Estimated by a model fitted to DFT

Within surrogate r²SCAN+rVV10, P6422 TaSi2(10-11) on P-6m2 InSe(0001) (remark: this method failed a lab check: work of separation) is found to have an interfacial work of separation of 0.5 J m⁻².
Ba(110) on La2SiO5(−101) (X1 oxyorthosilicate structure) was studied in surrogate r²SCAN+rVV10 (remark: this method failed a lab check: a work of adhesion's change between two substrates), where its interfacial work of separation equals 0.7 J m⁻².
the cubic HfRu(111)/orthorhombic HfTe₅(010) interface was studied in surrogate r²SCAN+rVV10, where its interfacial work of separation equals 2.1 J m⁻².
Fm-3m Cu(111) on Pm-3m NbRh3(100) was studied in surrogate r²SCAN+rVV10, where its interfacial work of separation equals 4 J m⁻².
the tetragonal BaNb₇O₉(001)/hexagonal LaSeF(101̄4) interface was studied in surrogate r²SCAN+rVV10 (remark: this method failed a lab check: work of separation), where its interfacial work of separation equals 1 J m⁻².
the cubic ZrC(100)/CsCl-type PrHg(110) interface was studied in surrogate r²SCAN+rVV10, where its interfacial work of separation equals 1.8 J m⁻².
Within surrogate r²SCAN+rVV10, the cubic KHgF₃(110)/skutterudite CoSb₃(110) interface is found to have an interfacial work of separation of 1.4 J m⁻².
the hcp Tl(0001)/rock-salt ThP(100) interface was studied in surrogate r²SCAN+rVV10, where its interfacial work of separation equals 1 J m⁻².
Within surrogate r²SCAN+rVV10, a Pd(111) coating on tungsten carbide-structured MoC(101̄1) (remark: this method has passed no lab check, and failed one on pairs that react) is found to have an interfacial work of separation of 4.1 J m⁻².
Within surrogate r²SCAN+rVV10, the cubic TaC(100)/tetragonal Ba₂ZnN₂(001) interface (remark: this method failed a lab check: work of separation) is found to have an interfacial work of separation of 1.1 J m⁻².
the monoclinic Ni₃Sn₄(100)/rock-salt TbAs(100) interface was studied in surrogate r²SCAN+rVV10, where its interfacial work of separation equals 1.8 J m⁻².
the fcc Pt(110)/cubic Rb₂S(111) interface was studied in surrogate r²SCAN+rVV10 (remark: this method failed a lab check: work of separation), where its interfacial work of separation equals 0.9 J m⁻².
Within surrogate r²SCAN+rVV10, the cubic HfPdSn(110)/orthorhombic CaBr₂(110) interface is found to have an interfacial work of separation of 0.7 J m⁻².
Within surrogate r²SCAN+rVV10, the post-perovskite CaPtO₃(001)/cubic RbCl(100) interface is found to have an interfacial work of separation of 0.7 J m⁻².
the orthorhombic SnS(100)/trigonal SrMg₂Sb₂(101̄1) interface was studied in surrogate r²SCAN+rVV10, where its interfacial work of separation equals 0.5 J m⁻².
Within surrogate r²SCAN+rVV10, the fcc Pt(100)/α-Al(111) interface is found to have an interfacial work of separation of 5.3 J m⁻².